Compound	Symmetry	System	Theory	Remark	Result
Y7Lu3Cu2O17	P-1	F on O's site, in the growth that favours it most	ML-r²SCAN with HSE06 band edges	further charges may be stable	formation energy with the Fermi level at midgap 0.4 eV
Y-Zn-Ga-Ir compound Y11Zn3Ga27Ir8	#47	-	ML-DFT (r2SCAN)	-	ΔHf -0.7 eV per atom
Li2Co5O10	C2/m	-	ML-DFT (r2SCAN)	-	low-frequency dielectric constant 13
a-IGZO (Zn:Ga:In = 49:32:19)	-	-	ML-DFT (r2SCAN)	a learned potential made the glass	static relative permittivity 13
Ba4TaFeTe2O12	#4	-	ML-DFT (r2SCAN)	without LO-TO splitting	ω_max(Γ) 786 cm-1
iron boride Fe5B3	#65	(0 2 1) face	ML-RPBE	-	E_vac − EF 4.5 eV
zinc orthosilicate	#91	-	ML-DFT (r2SCAN)	-	estimated energy band gap 3.3 eV
hafnium rhodium germanide Hf4RhGe4	#12	(1 0 0) face	ML-DFT (r2SCAN)	-	E_vac − EF 4.1 eV
a-Y0.8Al0.2O1.5/single-layer MoS2 gate stack	-	-	ML-r²SCAN with hybrid band edges	a learned potential made the glass; this method failed a lab check	conduction band step from MoS2 to Y0.8Al0.2O1.5 3.5 eV
thallium aluminum tin telluride TlAlSnTe	#9	-	ML-r²SCAN+rVV10	-	estimated energy band gap 0.5 eV
junction between β-Ga2O3 and β-Al1.25Ga0.75O3 (substrate: β-Al0.75In0.25GaO3(−201))	-	-	an ML model of a dielectric-dependent hybrid + spin-orbit coupling	this method failed a lab check	valence band step from β-Al1.25Ga0.75O3 to β-Ga2O3 0.3 eV
platinum scandium lithium selenide PtSc2Li2Se2	#12	(1 0 0) face	ML-r²SCAN+rVV10	-	E_surf 0.7 J m⁻²
amorphous Hf34Ge34Ta32 oxide	-	-	ML-r²SCAN with HSE06's shift	a learned potential made the glass; this method failed a lab check	estimated Tauc bandgap Eg 5.0 eV
P3PtMn2	Pmc21	-	ML-DFT (r2SCAN)	-	plasma frequency 2.1 eV
SmNiO(AsO4)	C2/c	(100) surface, from the bulk band edges	ML-DFT (r2SCAN)	4f levels left out	ionization potential 6.5 eV
CeTiO4	I41/amd	(111) surface	ML-r²SCAN+rVV10	-	E_surf 1.1 J m⁻²
In(101)/B-terminated HfB2(0001) (aluminium diboride type)	-	-	ML-r²SCAN+rVV10	this method failed a lab check	interfacial work of separation 2.4 J m⁻²
strontium cadmium oxide SrCd2O3	#71	(0 1 1) face	ML-RPBE	-	E_ads(H) from RPBE -0.2 eV
amorphous C50Nb46Al4 oxide	-	-	ML-DFT (r2SCAN)	a learned potential made the glass	static relative permittivity 12
largely disordered MgSr on a-HfO2	-	-	ML-DFT (r2SCAN)	a learned potential made the glass; this method failed a lab check	eWF 3.2 eV
ordered Bi2Se1.5S1.5	#26	Sn_Bi center, in the growth that favours it most	ML-r²SCAN+rVV10 with HSE06 band edges	further charges may be stable	formation energy with the Fermi level at midgap 0.5 eV
amorphous silicon sodium oxide (Si0.93Na0.07O1.895)	-	-	ML-DFT (r2SCAN)	a learned potential made the glass	static relative permittivity 4.2
(1 0 0)-oriented bismuth monoselenide surface	#62	-	ML-r²SCAN+rVV10	-	ionization potential 4.9 eV
La3Ru	Pnma	-	ML-DFT (r2SCAN)	-	shear modulus μ 14 GPa
Bi2CoMnO6	R3	-	ML-r²SCAN+U	-	electron effective mass 0.9 m_0
(1 1 2)-oriented ordered W0.3Mo0.7 surface	#12	-	ML-DFT (r2SCAN)	-	E_surf 3.3 J m⁻²
amorphous Nb44Ta41Hf11Si4 oxide	-	-	ML-DFT (r2SCAN)	a learned potential made the glass	static relative permittivity 19
junction between In0.375Al0.625As0.3125Sb0.6875 and Al0.5Ga0.5As0.1875Sb0.8125 (substrate: InAs(110))	-	-	ML-HSE06 + spin-orbit coupling	this method failed a lab check	valence band step from Al0.5Ga0.5As0.1875Sb0.8125 to In0.375Al0.625As0.3125Sb0.6875 -0.1 eV
Eu3Ge2Ga4	#12	-	ML-DFT (r2SCAN)	-	shear modulus μ 44 GPa
LiSr2IO6	#87	-	ML-DFT (r2SCAN)	-	bulk modulus 92 GPa
TiZn	Pm-3m	(110) surface	an ML model of the study of adsorption in HSE06 (starting from r²SCAN+rVV10's structures)	-	HSE06 ΔE_ads(S) -3.3 eV
a-In-Bi-Ga-O (cation ratio In:Bi:Ga = 47:38:15)	-	-	ML-r²SCAN+rVV10	a learned potential made the glass	formation energy -1.6 eV per atom